Crystal  Functional  Remark  Young's modulus [GPa]
melt-quenched amorphous Fe39Si43N18 (3.259 g/cc)  ML-r²SCAN+rVV10  a learned potential made the glass  301